Within ML-r2SCAN meta-GGA, melt-quenched amorphous (HfO2)0.505(SiO2)0.464(Y2O3)0.031 (remark: a learned potential made the glass) is found to have an ε(0) of 10.4.
Within ML-r2SCAN with HSE06 band edges, the AlGaN2(0001)–Pd5In3 interface (remark: this method failed a lab check) is found to have an Ec − EF at the interface of 1.78 eV.
Within ML-r2SCAN meta-GGA, orthorhombic Pb2NiO3 (Immm) is found to have an estimated energy band gap of 0.81 eV.
Within ML-r2SCAN+rVV10, a (102)-oriented tetragonal ordered In0.5Al0.5Sb surface (I-42d) (from the bulk band edges) is found to have an ionisation energy of 4.89 eV.
Within ML-HSE06 hybrid DFT, orthorhombic LiVPO4 (Cmcm) is found to have a high-frequency relative permittivity of 3.06.
rhombohedral Rb2NaNp3O12 (R-3m) was studied in ML-r2SCAN meta-GGA, where its valence-band hole effective mass equals 5.0 m_0.
a (100)-oriented tetragonal LaMnSi surface (P4/nmm) was studied in ML-r2SCAN meta-GGA, where its workfunction equals 3.15 eV.
amorphous Ge41Si35Mg24 oxide was studied in ML-r2SCAN meta-GGA (remark: a learned potential made the glass), where its ε(0) equals 6.52.
Within ML-r2SCAN meta-GGA, RbLiThS3 (P21/m) is found to have a valence-band hole effective mass of 3.14 m_0.
a (021)-oriented monoclinic Na2CaRu4P4 surface (C2) was studied in ML-RPBE, where its CO adsorption energy using the revised PBE functional of Hammer, Hansen and Nørskov equals -1.92 eV.
Within ML-r2SCAN meta-GGA, a solid solution of scandium in copper at a temperature of 650 K is found to have a segregation free energy at grain boundaries (ΔF_seg) of -0.81 eV.
orthorhombic SrY2S4O12 (Pmm2) was studied in ML-HSE06 hybrid DFT, where its estimated energy band gap equals 5.50 eV.
Within ML-r2SCAN+rVV10, melt-quenched amorphous (SnO2)0.782(In2O3)0.117(MgO)0.101 (remark: a learned potential made the glass) is found to have a gravimetric density of 6.45 g/cc.
Within ML-r2SCAN+rVV10, a WC(11-20) [P-6m2]/BiVO4(110) [C2/c] junction (remark: this method failed a lab check) is found to have a work of separation of 2.00 J m⁻².
Within an ML model of the study of adsorption in HSE06 (starting from r2SCAN+rVV10's structures), the (01-18) surface of AgSAsSe (R3m) is found to have an energy of adsorption of HCOO from the Heyd–Scuseria–Ernzerhof (HSE06) functional of -0.39 eV.
monoclinic Mg4Cd3Ge4Sb7As7 (P2_1/m) was studied in ML-r2SCAN meta-GGA, where its incompressibility equals 49.1 GPa.
Within ML-r2SCAN meta-GGA, Zr4Sc4BeMo2N10 (R-3m) is found to have an E_f of -1.68 eV/atom.
Within ML-r2SCAN meta-GGA, Pr2ZnAl4 (Pnma) (remark: 4f levels left out) is found to have an estimated energy band gap of 0.00 eV.
tetragonal PbSc2Se4 (I-42d) was studied in ML-HSE06 hybrid DFT, where its estimated energy band gap equals 2.02 eV.
orthorhombic PtO(SeO4) (P222_1) was studied in ML-r2SCAN meta-GGA, where its static dielectric constant κ equals 8.3.
Within ML-r2SCAN+rVV10, a (001)-oriented monoclinic CaPb7Si12O32 surface (Cm) is found to have a surface energy σ of 0.54 J m⁻².
Within ML-r2SCAN+U, a (110)-oriented cubic Ra2CrNbO6 surface (Fm-3m) (from the bulk band edges) is found to have an ionisation energy of 5.63 eV.
Within an ML model of the study of adsorption in HSE06+D4 (starting from r2SCAN's structures), a (2-1-12)-oriented trigonal RbLiRuF6 surface (P312) is found to have a CO adsorption energy (HSE06+D4) of -0.97 eV.
Within ML-HSE06 with spin–orbit coupling, the Ge0.5Si0.5/Al0.25In0.75P heterojunction on a (001) Si0.1875Ge0.8125 substrate (remark: this method failed a lab check) is found to have a ΔEv (Si0.5Ge0.5 relative to In0.75Al0.25P) of 0.62 eV.